ML estimates for materials that may not exist

When TiFe3Ni12 [P4/mmm] is calculated with ML-r2SCAN meta-GGA, the Drude plasma energy ħΩ_p is 3.63 eV.

When TiRu(111) covered by FePt(001) is calculated with ML-r²SCAN+rVV10 (remark: this method failed a lab check), the work of separation per unit area is 4.92 J/m^2.

We ran ML-r2SCAN meta-GGA on Sc as a dilute alloying solute in hexagonal rhenium [P63/mmc] and found that its solution energy relative to the elemental solute is 0.61 eV.

We ran ML-r2SCAN meta-GGA on the rhombohedral Sn23ZrN32 (01-12) surface [R-3m] and found that its surface energy is 1.73 J/m^2.